Estimated by a model fitted to DFT

[ML-predicted r²SCAN+rVV10] Ag₂BaGeS₄ (001) covered by Pb (100) (remark: this method failed a lab check: work of separation): work of separation = 0.5 J/m²
[ML-predicted r²SCAN+rVV10] Pm-3m TiTc(100) on R-3c Ni3C(10-14): work of separation = 4.5 J/m²
[ML-predicted r²SCAN+rVV10] CaAgAs (0001) covered by BaF₂ (111): work of separation = 0.6 J/m²
[ML-predicted r²SCAN+rVV10] Gd₂BiO₂ (103) covered by NbB (010): work of separation = 2.6 J/m²
[ML-predicted r²SCAN+rVV10] CaF₂ (110) covered by Pt₅Se₄ (001) (remark: this method failed a lab check: work of separation): work of separation = 0.4 J/m²
[ML-predicted r²SCAN+rVV10] Pt₃Sn (111) in contact with wurtzite-structured ZnO (101̄0) (remark: this method failed a lab check: a work of adhesion's change between two substrates): work of separation = 1.4 J/m²
[ML-predicted r²SCAN+rVV10] tetragonal GeO₂ (101) covered by Ta₂Si (112) (remark: this method failed a lab check: work of separation): work of separation = 3.3 J/m²
[ML-predicted r²SCAN+rVV10] Cs (100) covered by CoGa₃ (001): work of separation = 1.3 J/m²
[ML-predicted r²SCAN+rVV10] Mg₂PN₃ (100) covered by MnIr (101) (remark: this method failed a lab check: work of separation): work of separation = 1.7 J/m²
[ML-predicted r²SCAN+rVV10] MgB₄ (100) covered by cubic GaN (100): work of separation = 2.7 J/m²
[ML-predicted r²SCAN+rVV10] CuGaO₂ (011̄2) covered by SiC (100) [F4̄3m]: work of separation = 3 J/m²
[ML-predicted r²SCAN+rVV10] CaWO₄ (001) covered by Pd₄S (001) (remark: this method failed a lab check: work of separation): work of separation = 1 J/m²